Crystal; Symmetry; Theory; Remark; Predicted E_gap [eV]
Ba2SrLuFe2O9; P1, triclinic; ML-DD-r2SCANH; -; 1.09
Rb3Ca2NbBr5Cl6; P-3m1; ML-HSEsol; -; 1.89
Ba2LaIn2Sb4; C2/m; ML-HSE06; -; 0.00
K4MgP14; P-1; ML-HSE06; -; 2.76
NH4In8(PH4)I10; Pm; ML-HSE06; -; 1.72
Ca3Zn3Al4C4O4; R-3m, rhombohedral; ML-HSE06; -; 1.81
NiIr2Pt5; Fmmm, orthorhombic; ML-HSE06; -; 0.00
Sr2IrPdN; P4/mmm, tetragonal; ML-HSE06; -; 0.00
Hg3F2; Fdd2, orthorhombic; ML-HSE06; -; 0.79
Pm31NiN31S; Cm, monoclinic; ML-HSEsol; 4f levels left out; 0.92
As4H16I6N2Sn; Pnnm, orthorhombic; ML-HSE06; -; 2.16
Cs2Te2S; Pnma, orthorhombic; ML-GW (G0W0@r2SCAN); -; 2.27
Cs9Rb3GdAm3Br24; C2, monoclinic; ML-HSE06; -; 2.40
Cd3BeTe4; P-43m; ML-QSGW; -; 2.71
Y3AsO3; C2/m, monoclinic; ML-HSE06; -; 1.55
AlPd2Te4; C2/m, monoclinic; ML-HSE06; -; 0.00
Na2Ca2USe6; C2/m, monoclinic; ML-HSE06; -; 1.91
Cs3Nb2Br9; P63/mmc, hexagonal; ML-HSE06; -; 1.32
Ca2Sn; P63/mmc, hexagonal; ML-HSE06; -; 0.05
HgAgZr2F11; P-1, triclinic; ML-HSE06; -; 3.74
HgCdBe3Se5; C2221, orthorhombic; ML-HSE06; -; 2.53
Rb3YB2Te6; C2/m, monoclinic; ML-HSE06; -; 1.81
Ba2Li6GaIrO12; P-1; ML-HSE06; -; 1.55
CdH28C17N4O11; P-1, triclinic; ML-HSE06; -; 4.19
MnMoPtO6; C2/c; ML-HSE06; -; 1.67
Y3Ta2Mn3NbInS12; Pbcm, orthorhombic; ML-HSE06; -; 0.94
CaY4Si3O13; P63, hexagonal; ML-HSE06; -; 6.52
Cs2SnSbCl; P21/m, monoclinic; ML-HSE06; -; 0.96
Ca8PbCu7F32; Cmmm, orthorhombic; ML-HSE06; -; 4.41
Li2SiF6; P-1, triclinic; ML-HSE06; -; 10.34
B44C3; P1, triclinic; ML-HSE06; -; 1.97
MgBe12C5N2; Amm2, orthorhombic; ML-HSE06; -; 2.11